Rb$_2$CuNi$_3$F$_{12}$ in R$\bar{3}$m, rhombohedral by ML-r2SCAN+U -> spin polarisation of current 100 %
Fe$_6$Sr$_2$Pt in Fm$\bar{3}$m, cubic by ML-r2SCAN meta-GGA -> spin polarisation of current 44 %
BaCoCdP in P4/nmm, tetragonal by ML-r2SCAN+rVV10 -> spin polarisation of current 7 %
UIrPd4 in F-43m by ML-r2SCAN meta-GGA -> spin polarisation of current -15 %
Gd$_3$MnB$_7$ in Amm2, orthorhombic by ML-r2SCAN meta-GGA -> spin polarisation of current 12 %
Ba3TiRuO7 in I4mm by ML-r2SCAN meta-GGA -> spin polarisation of current -97 %
Ba$_2$MnSi$_3$Pd$_{18}$ in Cmcm, orthorhombic by ML-r2SCAN meta-GGA -> spin polarisation of current 13 %
Al$_5$Cr$_4$Ni$_5$Pd$_4$Pt$_8$ in R$\bar{3}$m, rhombohedral by ML-r2SCAN meta-GGA -> spin polarisation of current 8 %
MgW$_2$Ni$_9$ in Pm$\bar{3}$m, cubic by ML-r2SCAN meta-GGA -> spin polarisation of current 24 %
Cr5FeSi4Ni6 in Pmm2 by ML-r2SCAN meta-GGA -> spin polarisation of current 5 %
U$_2$O$_2$Mn in I4/mmm, tetragonal by ML-r2SCAN meta-GGA -> spin polarisation of current -50 %
MnTcIr in Pnma, orthorhombic by ML-r2SCAN meta-GGA -> spin polarisation of current 3 %